ZrY2Al5 [I4/mmm]
functional: ML-r2SCAN meta-GGA
plasma frequency: 4.0 eV

ZnGa2Sn2SeS6 [P3, #143], antisite S on the Zn sublattice, growth conditions giving the lowest defect formation energy
functional: ML-r²SCAN with HSE06 band edges
remark: further charges may be stable
formation energy with Fermi level in mid gap: 1.7 eV

amorphous Al16.8Si13.1Y7.5O62.6
functional: ML-r²SCAN+rVV10
remark: a learned potential made the glass
density: 3.3 g/cm³

Mo3Ga/SiGe (100) interface
functional: ML-r²SCAN with HSE06 band edges
remark: this method failed a lab check
electron barrier: 0.6 eV

Al0.1875Ga0.8125Sb/In0.75Al0.25As on In0.375Al0.625As(001)
functional: ML-HSE06 with spin–orbit coupling
remark: this method failed a lab check
electron barrier from the first layer into the second: -0.7 eV

Al3AsP2 [P31m], at 300 K
functional: ML-r²SCAN+rVV10
isotopically pure lattice thermal conductivity: 58 W/(m K)

SrZnPoO5 [C2/c, #15], Po vacancy diffusion, ion charge: 2, path: the easiest
functional: ML-r²SCAN on a learned potential's paths
migration barrier: 2.0 eV

amorphous Y–Al–Si–O–N (14.2 at.% Y, 12.9 at.% Al, 13.3 at.% Si, 44.1 at.% O and 15.5 at.% N)
functional: ML-r2SCAN meta-GGA
remark: a learned potential made the glass
estimated gap with tail states: 3.5 eV

(100) CdMnS2 surface [P-4m2, #115]
functional: ML-r2SCAN meta-GGA
surface energy: 0.5 J/m²

tetragonal Ba2CaWO6 (112)/hexagonal ZnO (0001)B, fit 2
functional: ML-r²SCAN+rVV10 with HSE06 band edges
valence offset (film less substrate): -0.4 eV

KNiO2 [P41212, #92]
functional: ML-HSE06 hybrid DFT
energy of formation: -1.2 eV per atom

UIrGe [Pnma, #62]
functional: ML-DFT (PBEsol)
resistivity at 300 K: 172 μΩ cm

I solute in Mo at 850 K
functional: ML-r2SCAN meta-GGA
free energy of segregation to grain boundaries: -1.7 eV

amorphous Si31.7Mg2.4O65.9
functional: ML-r2SCAN meta-GGA
remark: a learned potential made the glass
formation energy: -2.9 eV/atom

calcium metaplumbate [Pnma, #62]
functional: ML-PBE0
remark: without LO-TO splitting
top optical phonon: 624 cm⁻¹

Ca3Co6Ge3P2Ir [I4mm]
functional: ML-r2SCAN meta-GGA
shear modulus: 70 GPa

K4BaH6 [Cmcm, #63]
functional: ML-r2SCAN meta-GGA
mean electron mass: 0.9 electron masses

trigonal Pd3P2S8 (0001) deposited on SiO2 (101) (I-42d)
functional: ML-r²SCAN+rVV10
remark: this method failed a lab check
work of separation: 0.7 J/m²

Ir(111) on MoN-ended MoN(11−20) (δ-MoN structure)
functional: ML-r²SCAN+rVV10
remark: this method failed a lab check
work of separation: 4.2 J/m²

film of tetragonal YSi2 (101) on orthorhombic K2Se3 (010)
functional: ML-r²SCAN+rVV10 with HSE06 band edges
remark: this method failed a lab check
electron barrier: 0.3 eV

Zr7GeO16 [Immm, #71], evaluated at temperature T = 300 K
functional: ML-r2SCAN meta-GGA
isotopically pure lattice thermal conductivity: 5 W/(m K)

Ti3TlZn3Ge3Pd2 [C2/m, #12]
functional: ML-r2SCAN meta-GGA
bulk modulus: 107 GPa

amorphous Bi71Cu29 oxide
functional: ML-r2SCAN meta-GGA
remark: a learned potential made the glass
static dielectric constant: 23

Mg3Sc5MnZn2Cl [P1, #1]
functional: ML-r2SCAN meta-GGA
bulk modulus: 56 GPa

cubic Ir (100) deposited on trigonal CaMg2Bi2 (0001)
functional: ML-r²SCAN+rVV10
remark: this method failed a lab check
work of separation: 2.7 J/m²

amorphous Sn–Hf–Sr–O–N (19.6 at.% Sn, 9.8 at.% Hf, 6.9 at.% Sr, 59.9 at.% O and 3.8 at.% N)
functional: ML-r²SCAN+rVV10
remark: a learned potential made the glass
density: 6.9 g/cm³

AgAuSeS3 [P21/m, #11], neutral S vacancy, S-rich growth conditions
functional: ML-r2SCAN meta-GGA
defect formation energy: 1.0 eV

cuspidine-type Gd4Al2O9
functional: ML-r²SCAN and r²SCAN+rVV10
electronic permittivity: 3.6

Al0.0625Ga0.9375N/In0.25Ga0.75N interface, (0001) orientation, at the in-plane lattice constant of AlN
functional: ML-HSE06 with spin–orbit coupling
remark: this method failed a lab check
electron barrier from the first layer into the second: -0.8 eV

DyHoErYO6 [Ibca, #73]
functional: ML-r2SCAN meta-GGA
mean electron mass: 0.5 electron masses

CrRu3P2 [Pmc21, #26]
functional: ML-r2SCAN meta-GGA
estimated band gap: 0.0 eV

amorphous Al56Y26La18 oxide
functional: ML-r²SCAN with HSE06's shift
remark: a learned potential made the glass; this method failed a lab check
estimated Tauc gap: 5.9 eV